Estimated by a model fitted to DFT

Task: estimate the ML-estimated HSE06 result for one Ba atom in place of a host Ga atom next to P occupying one Ga site in β-Ga2O3 in C2/m.
Answer: pair binding energy for a Fermi level at the host's own trapped hole's level 0.01 eV

Task: estimate the ML-estimated HSE06 result for the Mn_Al-Si_Al pair in alpha-Al2O3 in R-3c (remark: shallow levels aren't counted).
Answer: E(+2/+1) − E_VBM 1.78 eV

Task: estimate the ML-predicted HSE06 result for the 1NN complex of substitutional F on the O site with I occupying one O site in polar orthorhombic HfO2.
Answer: binding energy at E_F = mid-gap 0.14 eV

Q: What does ML-estimated HSE06 give for the carbon vacancy beside phosphorus in place of one silicon atom in 4H-SiC?
A: The pair binding energy for a Fermi level at mid-gap is 0.88 eV.

Task: estimate the surrogate HSE06 result for the B_Zn-F_Te pair in zinc-blende ZnTe (remark: shallow levels aren't counted).
Answer: transition level above valence band (0/-2) 2.11 eV

Q: What does estimated HSE06 give for Be on interstitial sites in charge state +2 in ZrO2 in P42/nmc (tetragonal)?
A: The long-range migration barrier is 1.17 eV.

Q: What does ML-estimated HSE06 give for B on Al's site next to O on N's site in wurtzite AlN (remark: shallow levels aren't counted)?
A: The transition level below conduction band (+1/-1) is 0.55 eV.

Task: estimate the ML-HSE06 result for diffusing Cr interstitials [0] in wurtzite GaN.
Answer: migration barrier 1.76 eV